Surrogate-model predictions

Crystal, Space group, Case, Method, Result
4H-silicon carbide, -, nitrogen-potassium pair (N(Si)–K(i)), ML-predicted HSE, binding energy (positive if bound) for (N(Si)-K(i))^{••} from N(Si)^{•} + K(i)^{•} -0.03 eV
β-Ga2O3, C2/m, B on Ga's site next to Mo on Ga's site, ML-predicted HSE, binding energy (positive if bound) for (B(Ga)-Mo(Ga))^{×} from B(Ga)^{×} + Mo(Ga)^{×} 0.17 eV
aluminum nitride, -, chlorine-manganese pair (Cl(N)–Mn(Al)), ML-predicted HSE, binding energy (positive if bound) for neutral defects 3.99 eV
2H-tungsten diselenide, -, niobium-copper pair (Nb(W)–Cu(i)), ML-HSE, binding energy (positive if bound) for neutral defects 1.78 eV
monoclinic ZrO2, P21/c, S on O's site next to a vacancy of Zr, estimated HSE, binding energy (positive if bound) for (S(O)-V(Zr))^{••••} from S(O)^{••••} + V(Zr)^{×} 7.23 eV
monoclinic hafnia, -, indium-oxygen pair (In(Hf)–O(i)), ML-predicted HSE, binding energy (positive if bound) for (In(Hf)-O(i))^{••} from In(Hf)^{×} + O(i)^{••} 0.7 eV
sinoite (disilicon dinitride oxide), -, yttrium-vacancy pair (Y(Si)–V(N)), ML-HSE, binding energy (positive if bound) for (Y(Si)-V(N))′′ from Y(Si)′ + V(N)′ 0.59 eV
wurtzite GaN, P63mc, As on N's site next to La on Ga's site, surrogate HSE, binding energy (positive if bound) for (As(N)-La(Ga))^{••} from As(N)^{•} + La(Ga)^{•} 0.36 eV